# Surrogate-model predictions for materials that may not exist (not simulated directly)

compound & space group & functional & onset of direct absorption at 10 per μm [eV] \\
\hline
Pb2Zn(BO3)2 & C2/m & ML-r2SCAN shifted to the HSE06 gap & 4.65 \\
Bi$_3$InK$_9$Sb$_2$Sn$_3$Yb$_6$ & #2 & ML-r2SCAN+rVV10 shifted to the HSE06 gap & 1.54 \\
GaLi$_{18}$Mo$_2$O$_{20}$Tl & #2 & ML-r2SCAN shifted to the HSE06 gap & 3.87 \\
LaVO$_4$ (lanthanum vanadate) & #141 & ML-r2SCAN+U shifted to the HSE06 gap & 5.11 \\
AlBa$_2$F$_{14}$Fe$_2$Li & #15 & ML-r2SCAN+U shifted to the HSE06 gap & 6.40 \\
N$_2$Na$_2$O$_6$Pb & #148 & ML-r2SCAN shifted to the HSE06 gap & 4.66 \\
Bi$_3$PSr$_6$ & #14 & ML-r2SCAN shifted to the HSE06 gap with spin–orbit coupling & 1.60 \\
C₅H₆AgN₃O₃ & P1 & ML-r2SCAN+rVV10 shifted to the HSE06 gap & 4.32 \\
Al$_4$N$_5$Y & #65 & ML-r2SCAN shifted to the HSE06 gap & 4.51 \\
F$_6$Fr$_2$GaNa & #164 & ML-r2SCAN shifted to the HSE06 gap & 9.15 \\
Br$_{34}$Fe$_6$Rb$_3$Tl$_{12}$V$_2$ & #2 & ML-r2SCAN+U+rVV10 shifted to the HSE06 gap & 3.76 \\
NO$_5$Pa & #15 & ML-r2SCAN shifted to the HSE06 gap & 5.08 \\
AmNaPS$_4$ & #11 & ML-r2SCAN+rVV10 shifted to the HSE06 gap & 1.85 \\
GaPuF6 & R-3m & ML-r2SCAN shifted to the HSE06 gap & 7.13 \\
Mn2GaCoO6 & P63/mmc & ML-r2SCAN+U shifted to the HSE06 gap & 2.71 \\
CaFeHf$_2$O$_6$ & #2 & ML-r2SCAN+U shifted to the HSE06 gap & 5.25 \\
RaSnF4 & P4/nmm & ML-r2SCAN+rVV10 shifted to the HSE06 gap & 4.68 \\
Ca4Al5Zn2GaP10 & Cmc21 & ML-r2SCAN+rVV10 shifted to the HSE06 gap & 3.19 \\
Al$_2$Ca$_3$P$_4$ & #9 & ML-r2SCAN shifted to the HSE06 gap & 3.07 \\
Al$_2$Se$_5$Sr$_4$Te$_5$Tl$_2$ & #2 & ML-r2SCAN shifted to the HSE06 gap & 2.30 \\
LaMgNbO$_6$Sr & #216 & ML-r2SCAN shifted to the HSE06 gap & 5.24 \\
TiZnAl5As7 & P1 & ML-r2SCAN+rVV10 shifted to the HSE06 gap & 2.36 \\
Cr$_5$HgS$_8$ & #119 & ML-r2SCAN shifted to the HSE06 gap & 1.90 \\
Cs9V3Fe5O19 & P21212 & ML-r2SCAN+U shifted to the HSE06 gap & 4.28 \\